Estimates, from a fitted model

For each compound: ML-estimated heat of formation [eV per atom]; ML-estimated Debye temperature [kelvins]; ML-estimated polycrystalline bulk modulus [gigapascals]
ClCs$_{6}$HO$_{6}$, -1.38 136 19
K2Mn2Mo3Pb3F24, -2.71 261 44
Fe2Te3Mo3S17, -0.39 229 29
Cl$_{6}$DyNaRb$_{2}$, -2.44 197 20
Ag$_{5}$Tb$_{2}$Te$_{10}$Tl$_{3}$, -0.53 140 37
Ag$_{7}$RbSe$_{4}$, -0.31 153 46
PO$_{2.49}$F$_{0.51}$, -2.34 350 23
O$_{11}$SrV$_{4}$, -2.57 421 79
BaCrO$_{7}$W, -2.32 256 45
Cs$_{4}$Ge$_{6}$O$_{2}$, -0.77 166 21
Sc$_{2}$Se, -1.27 352 79
Br$_{6}$Cd$_{2}$Cs$_{3}$H, -1.42 111 14
AgBiO$_{2}$, -0.85 192 63
V3C, -0.41 592 220
GeMn$_{7}$O$_{12}$, -2.03 527 170
In$_{2}$O$_{6}$W (space group Pmn2$_{1}$, #31), -2.03 445 180
BaCrMn3O10, -2.14 382 74
C$_{2}$H$_{4}$N$_{3}$Rb, -0.13 249 13
Fe$_{2.69}$Gd$_{0.0475}$Al$_{0.1425}$O$_{4}$ (space group Fd$\bar{3}$m, #227), -1.81 547 180
Ca2ClN3, -1.20 387 59
NiPb, -0.04 212 100
AgF$_{4}$Pr (space group P$\bar{6}$, #174), -3.25 289 80
O$_{22}$Re$_{6}$Si$_{5}$, -2.19 516 180
BaF$_{7}$P, -3.38 294 40